Estimates, from a fitted model

ML-estimated phonon thermal conductivity [W/(m K)]:
Ge4Hg2Cu4Te9Se 0.70
Ag2Pd2Nd 2.11
CaZnCu 2.84
Cu1.18Mn0.83P0.099As0.891 1.76
CuAs2 2.28
Pr0.9Fe0.8Co3.2Sb12 1.51
Cs4GeTe3 0.411
Mg2P2Zn (P63/mmc, #194) 2.71